Values estimated by a neural network for possibly hypothetical materials (not simulated directly)

With ML-r²SCAN, quasi-harmonic to first order, we obtain for Na₅Nd₄Si₄O₁₆F in No. 82 an average linear CTE at 300 K (r2SCAN) of 11.8 ppm/°C.

Calculations on Cl at the O position in barium yttrium oxide (Ba₂Y₂O₅) in No. 12 with ML-hybrid DFT (HSE06) (remark: further charges may be stable) yield a (+1/0) CTL above the VBM of 4.33 eV.